{"compound": "RbNaMoO4", "space_group": "Cc", "system": "interstitial O", "method": "ML-r2SCAN with HSE06 band edges", "remark": "further charges may be stable", "acceptor ionization energy (0/−1) [eV]": 3.73}
{"compound": "NaSmSe2", "space_group": "R-3m", "system": "arsenic replacing selenium", "method": "ML-r2SCAN+rVV10 with HSE06 band edges", "remark": "further charges may be stable; 4f levels left out", "acceptor ionization energy (0/−1) [eV]": 0.92}
{"compound": "Mg2Si2Ag4HgTe9", "space_group": "P-1", "system": "gallium replacing silicon", "method": "ML-r2SCAN with HSE06 band edges", "remark": "further charges may be stable", "acceptor ionization energy (0/−1) [eV]": 0.05}
{"compound": "Na(NH3)2NH2", "space_group": "C2221", "system": "native nitrogen interstitial", "method": "ML-r2SCAN with HSE06 band edges", "remark": "further charges may be stable", "acceptor ionization energy (0/−1) [eV]": 2.60}
{"compound": "tungsten disulfide", "space_group": "R3m", "system": "chlorine replacing sulfur", "method": "ML-r2SCAN+rVV10 with HSE06 band edges", "remark": "further charges may be stable", "acceptor ionization energy (0/−1) [eV]": 1.49}
{"compound": "RbInS2", "space_group": "C2/c", "system": "lithium replacing indium", "method": "ML-HSE06 hybrid DFT", "remark": "further charges may be stable", "acceptor ionization energy (0/−1) [eV]": 1.10}
{"compound": "Cu8GeS6", "space_group": "Pna21", "system": "vacant copper site", "method": "ML-r2SCAN with HSE06 band edges", "remark": "further charges may be stable", "acceptor ionization energy (0/−1) [eV]": 0.02}
{"compound": "ordered W0.5Mo0.5S2", "space_group": "P-6m2", "system": "niobium replacing molybdenum", "method": "ML-HSE06 hybrid DFT", "remark": "further charges may be stable", "acceptor ionization energy (0/−1) [eV]": 0.09}
{"compound": "Al2O3", "space_group": "R-3c", "system": "Cr on Al's site", "method": "ML-r2SCAN meta-GGA", "remark": "further charges may be stable", "acceptor ionization energy (0/−1) [eV]": 6.23}
{"compound": "CuGaSeO", "space_group": "I212121", "system": "nitrogen replacing oxygen", "method": "ML-r2SCAN with HSE06 band edges", "remark": "further charges may be stable", "acceptor ionization energy (0/−1) [eV]": 0.27}
{"compound": "ThAg2B18Sb3P2", "space_group": "P-1", "system": "vacant phosphorus site", "method": "ML-HSE06 hybrid DFT", "remark": "further charges may be stable", "acceptor ionization energy (0/−1) [eV]": 0.75}
{"compound": "ordered Ca3BiAs0.5P0.5", "space_group": "P21/c", "system": "lithium replacing calcium", "method": "ML-r2SCAN+rVV10 with HSE06 band edges", "remark": "further charges may be stable", "acceptor ionization energy (0/−1) [eV]": 0.18}
{"compound": "ordered BaSe0.8S0.2", "space_group": "Immm", "system": "fluorine replacing selenium", "method": "ML-HSE06 hybrid DFT", "remark": "further charges may be stable", "acceptor ionization energy (0/−1) [eV]": 3.23}
{"compound": "CdSnAsP", "space_group": "I212121", "system": "C on P's site", "method": "ML-HSE06 hybrid DFT", "remark": "further charges may be stable", "acceptor ionization energy (0/−1) [eV]": 0.02}
{"compound": "ordered BeSn0.5Ge0.5As2", "space_group": "I-4", "system": "indium replacing tin", "method": "ML-r2SCAN with HSE06 band edges", "remark": "further charges may be stable", "acceptor ionization energy (0/−1) [eV]": 0.02}
{"compound": "Gd3ONS2", "space_group": "Pmna", "system": "bromine replacing sulfur", "method": "ML-r2SCAN with HSE06 band edges", "remark": "further charges may be stable", "acceptor ionization energy (0/−1) [eV]": 3.07}